1. CuNiSe2 (P-3m1): ML-DFT-r2SCAN B_0 95 GPa
2. AsBiSe3 (P21/c), temperature: 300: ML-DFT-r2SCAN isotopically pure average lattice thermal conductivity at room temperature (r2SCAN, BTE) 0.7 W/mK